Machine-learning estimates, not calculations

cubic MgSe(100) on top of monoclinic Lu$_{2}$WO$_{6}$(100) / estimated r²SCAN+rVV10 / work of separation (WoS): 1.06 J/m²
tetragonal MnPd(110) on top of trigonal ZrTe$_{2}$(0001) / estimated r²SCAN+rVV10 / work of separation (WoS): 1.14 J/m²
Pm-3m ThRh3(110) on R3c BiFeO3(11-20) / estimated r²SCAN+rVV10 (remark: this method failed a lab check: work of separation) / work of separation (WoS): 3.63 J/m²
cubic LaPd$_{3}$(110) on top of trigonal GeO$_{2}$(10$\bar{1}$1) / estimated r²SCAN+rVV10 (remark: this method failed a lab check: work of separation) / work of separation (WoS): 2.41 J/m²
t-HfO$_{2}$(001) on top of tetragonal BiOF(001) / estimated r²SCAN+rVV10 / work of separation (WoS): 1.33 J/m²
orthorhombic PdGe(111) on top of cubic Laves phase MgCu$_{2}$(110) / estimated r²SCAN+rVV10 / work of separation (WoS): 2.69 J/m²
R-3m LiPb(11-20) on Pnma NiSi(011) / estimated r²SCAN+rVV10 / work of separation (WoS): 1.53 J/m²
CsCl-type YAg(110) on top of bct In(110) / estimated r²SCAN+rVV10 / work of separation (WoS): 1.93 J/m²
cubic Mg$_{3}$NF$_{3}$(100) on top of tetragonal AgLaOS(102) / estimated r²SCAN+rVV10 / work of separation (WoS): 1.13 J/m²
cubic V$_{3}$Sb(110) on top of monoclinic TaS$_{3}$(10$\bar{1}$) / estimated r²SCAN+rVV10 / work of separation (WoS): 3.68 J/m²
orthorhombic PtGe(101) on top of tetragonal Ta$_{2}$Si(112) / estimated r²SCAN+rVV10 / work of separation (WoS): 3.52 J/m²
Pm-3n V3Sn(100) on Fdd2 Ag2O3(010) / estimated r²SCAN+rVV10 (remark: this method failed a lab check: work of separation) / work of separation (WoS): 8.12 J/m²
Pm-3m NbRh3(110) on Fm-3m LaH2(110) / estimated r²SCAN+rVV10 / work of separation (WoS): 3.51 J/m²
monoclinic Ni$_{3}$Sn$_{4}$(100) on top of rhombohedral Ba$_{2}$NF(10$\bar{1}$4) / estimated r²SCAN+rVV10 (remark: this method failed a lab check: work of separation) / work of separation (WoS): 1.79 J/m²
fcc Cu(111) on top of hexagonal WB$_{2}$(0001) / estimated r²SCAN+rVV10 / work of separation (WoS): 4.19 J/m²
tetragonal Hf$_{2}$Si(001) on top of tetragonal Zr$_{2}$Si(001) / estimated r²SCAN+rVV10 / work of separation (WoS): 5.04 J/m²